compound	space group	theory	result
orthorhombic TlHgInCl6	Cmmm, No. 65	ML-r2SCAN meta-GGA	formation energy per atom -1.2 eV/atom
(103)-oriented tetragonal NiCuAu6 surface	I4/mmm, No. 139	ML-RPBE	ΔE_O (RPBE) 1.5 eV